Machine-learning estimates, not calculations

R-3c Ni$_{3}$C(11-23) deposited on Fm-3m Ir(111) was studied in surrogate r2SCAN+rVV10, where its interfacial work of separation equals 4.8 J/m².
Pnma Pt$_{2}$Ge$_{3}$(100) deposited on P4$_{2}$/mnm RuO$_{2}$(100) was studied in surrogate r2SCAN+rVV10, where its interfacial work of separation equals 2.1 J/m².
Within surrogate r2SCAN+rVV10, R-3 Mo$_{3}$Te$_{4}$(01-12) deposited on I-43d Y$_{2}$C$_{3}$(110) is found to have an interfacial work of separation of 1.6 J/m².
Within surrogate r2SCAN+rVV10, Im-3m Ta(100) deposited on C2/m Hf$_{2}$Te(001) is found to have an interfacial work of separation of 2.2 J/m².